These calculated values have been blurred a little, so none is exact.

With exchange and correlation described by approximate HSE06+SOC, the valence band offset ΔE_v (positive if lower in the second layer) for Si1−xGex (x = 0.96875)/Si1−xGex (x = 0.6875), coherently strained to (001)-oriented Ge is about -0.1 eV.
For interstitial H next to interstitial H in rutile SnO2 (P42/mnm), approximate hybrid DFT (HSE06) gives the binding energy (positive means attraction) for neutral pair from neutral constituents as -0.18 eV.
Applied to Li on Al's site next to O on N's site in wurtzite AlN (P63mc), approximate hybrid DFT (HSE06) gives the transition level ε(0/−) measured from the VBM as 1.2 eV.
We consider a C–Sc defect pair (C_O–Sc_Hf) in ordered Hf0.5Zr0.5O2 (Pc, compositionally ordered alloy), for which the approximate hybrid DFT (HSE06) metastable transition level ε(−/2−) measured down from the CBM is about 2.2 eV.
Here the valence band offset ΔE_v (positive if lower in the top layer) for a bilayer with BiI3 on top of InSe (remark: this method failed a lab check: barrier for holes) is given by approximate r2SCAN+rVV10 with HSE06 band edges as 0.3 eV.
The approximate hybrid DFT (HSE06) prediction for the valence band offset ΔE_v (positive if lower in Si) of the interface of germanium grown on (110) silicon is about 0.7 eV.
For vacancy-assisted diffusion of substitutional Al on Au sites in Au, we find the approximate DFT (r2SCAN) single-vacancy formation energy to be about 0.45 eV.
Approximate HSE06+SOC predicts the ΔSBH for electrons for sample 17 of the Si0.5Ge0.5/amorphous Ti0.50(Si,Ge)0.50 junction with Ge replaced by C at site 1 of the film (neighbour shell of 3 Ge and 1 Si) to be -0.1 eV.
For InxGa1−xSb (x = 0.8125)/In0.9375Al0.0625As0.25Sb0.75, coherently strained to (001)-oriented In0.8125Ga0.1875Sb (remark: a layer has next to no gap), the approximate HSE06+SOC conduction band offset ΔE_c (positive if lower in the first layer) is about -0.39 eV.
The binding energy (positive means attraction) for neutral pair from neutral constituents for a Zn–F defect pair (Zn_In–F_i) in bixbyite In2O3 (remark: Zn_In–F_i(0) can rearrange into a lower defect; the host may rearrange around Zn_In–F_i(0); Zn_In–F_i can rearrange into a lower defect; F_i can rearrange into a lower defect), according to approximate hybrid DFT (HSE06), is about 0.6 eV.
With approximate hybrid DFT (HSE06), the metastable transition level ε(2+/+) measured down from the CBM for S incorporated on the O sublattice (S_O) in bixbyite In2O3 is 0.34 eV.
As for monoclinic Bi2Se3O10(11-1) grown on TiO2(100) (P4_2/mnm), the conduction band offset ΔE_c (positive if lower in the substrate) with approximate r2SCAN+rVV10 with HSE06 band edges comes out at 1.66 eV.
The approximate DFT (r2SCAN) migration energy in the (0 0 1) plane for W_i migration in GaN (doubly positive, unpaired electrons: 2) is 1.3 eV.
For reference, the approximate DFT (r2SCAN) transition level ε(0/−) measured from the VBM for a N–O defect pair (N_P–O_P) in InP is 0.8 eV.
Going by approximate r2SCAN+rVV10 with HSE06 band edges, the valence band offset ΔE_v (positive if lower in the substrate) for hexagonal WSe2(0001) grown on tetragonal AlGaAs2(112) [zincblende (110)] should be 0.52 eV.
Using approximate DFT (r2SCAN), we find that the migration barrier E_m in the [1 0 1] direction for Mo_i migration in O2Zr (P2_1/c, monoclinic, doubly positive, unpaired electrons: 2) (remark: In HSE06 the form with 0 unpaired electrons is 0.13 eV lower, and its own barrier is 3.35 eV) is 2.63 eV.
